{"compound": "ZnGaAlSiN4", "space_group": "I-4", "method": "ML-r²SCAN", "shear modulus [GPa]": 125}
{"compound": "Ti6Ru7O26", "space_group": "P2/m", "method": "ML-r²SCAN", "shear modulus [GPa]": 103}
{"compound": "bromine(V) fluoride (BrF5)", "space_group": "I4", "method": "ML-r²SCAN", "shear modulus [GPa]": 5}
{"compound": "Pu7Al2Si11", "space_group": "Pm", "method": "ML-r²SCAN", "shear modulus [GPa]": 58}